Task: estimate the ML-r2SCAN result for the neutral nickel vacancy in Ni$_{2}$TeS$_{3}$ in P4$_{3}$32, cubic (nickel-rich environment).
Answer: E$_{f}$ 1.3 eV

Q: What does ML-r2SCAN give for the neutral silicon vacancy in Pr$_{2}$Si$_{2}$O$_{7}$ in Pnma, orthorhombic (silicon-rich environment)?
A: The E$_{f}$ is 12.7 eV.

Q: What does ML-r2SCAN give for the neutral tantalum vacancy in TaCoSi in Pnma, orthorhombic (tantalum-rich environment)?
A: The E$_{f}$ is 3.8 eV.

Task: estimate the ML-r2SCAN result for a neutral Mg vacancy in MgSnP2 in I-42d (Mg-rich).
Answer: E$_{f}$ 4.5 eV

Q: What does ML-r2SCAN give for the neutral copper vacancy in FrRbCuAs in Pmn2$_{1}$, orthorhombic (copper-rich environment)?
A: The E$_{f}$ is 0.6 eV.

Q: What does ML-r2SCAN give for a neutral N vacancy in Ti4Au4N3 in R-3m (N-rich)?
A: The E$_{f}$ is 3.5 eV.

Q: What does ML-r2SCAN give for the neutral manganese vacancy in Mn$_{3}$Al$_{12}$VB$_{4}$ in Imma, orthorhombic (manganese-rich environment)?
A: The E$_{f}$ is 1.7 eV.

Task: estimate the ML-r2SCAN result for the neutral copper vacancy in Cu$_{2}$GeO$_{5}$ in P2$_{1}$/m, monoclinic (copper-rich environment).
Answer: E$_{f}$ 3.8 eV